## triclinic SnMnNa2O4 in P-1
ML-r²SCAN+U results
mean electron effective mass: 0.36 m_e

## NaY4Fe2AgO9 in Ima2
ML-r²SCAN+rVV10 results
mean electron effective mass: 0.79 m_e

## monoclinic ditantalum pentoxide (Ta2O5) in C2/m
ML-r2SCAN results
mean electron effective mass: 0.70 m_e

## K8ThMo6O24 in P-1
ML-r2SCAN results
mean electron effective mass: 19.8 m_e

## TiTa3(PO4)6 in C2/c
ML-r²SCAN+U results
mean electron effective mass: 4.8 m_e

## Ba2Zn2P3 in C2/m
ML-r2SCAN results
mean electron effective mass: 0.47 m_e

## orthorhombic Y3NdBa2O8 in Pnma
ML-r2SCAN results
mean electron effective mass: 0.82 m_e

## Sr2V(AsO4)3 in C2/c
ML-r2SCAN results
mean electron effective mass: 5.7 m_e

## trigonal HfAgCsF6 in P312
ML-r2SCAN results
mean electron effective mass: 0.69 m_e

## orthorhombic BeNa2Se2 in Ibam
ML-r2SCAN results
mean electron effective mass: 0.255 m_e

## monoclinic YAgCsCl5 in C2/c
ML-r²SCAN+rVV10 results
mean electron effective mass: 0.81 m_e

## monoclinic Au2B2Se3S in C2
ML-r2SCAN results
mean electron effective mass: 0.28 m_e